Learned estimates of DFT results (not simulated directly):

ML-r2SCAN meta-GGA run on C2 Nb1 V1 in R-3m, (10-11) surface plane finished: mean in-plane tensile surface stress = 0.2 N/m
ML-r2SCAN meta-GGA run on O11 Sb2 Sr1 V2 in R-3m, (10-14) surface plane finished: mean in-plane tensile surface stress = 0.8 N/m
ML-r2SCAN meta-GGA run on Dy(SeO3)Cl in Pnma, (010) surface finished: mean in-plane tensile surface stress = 0.6 N/m
ML-r2SCAN meta-GGA run on Pd2 Ru1 Sc3 in P4/mmm, (101) surface plane finished: mean in-plane tensile surface stress = 1.5 N/m